| Compound | Symmetry | Method | Rms Fermi velocity [×10⁵ m/s] |
|---|---|---|---|
| Hf18Ti6Sb8Ru3Rh | P-62m | ML-DFT (r2SCAN) | 2.1 |